{"compound": "Li3YPt2", "space_group": "P-3m1", "method": "ML-r2SCAN", "resistivity ρ at 300 K [micro-ohm cm]": 19.2}
{"compound": "Ca6Ag2Al", "space_group": "Immm", "method": "ML-r2SCAN", "resistivity ρ at 300 K [micro-ohm cm]": 59}
{"compound": "MnRu2Al3", "space_group": "P4/mmm", "method": "ML-r2SCAN", "resistivity ρ at 300 K [micro-ohm cm]": 15.6}
{"compound": "MnCoRhAs", "space_group": "F-43m", "method": "ML-PBEsol", "resistivity ρ at 300 K [micro-ohm cm]": 20.8}